compound	symmetry	theory	result
orthorhombic LaRhO₃	-	ML-DFT-r2SCAN	birefringence 0.09
La3Ga4Ag2Ru6Cl2	P63mc	ML-DFT-r2SCAN	visible light transmission (VLT) through a 10 nm film 25 %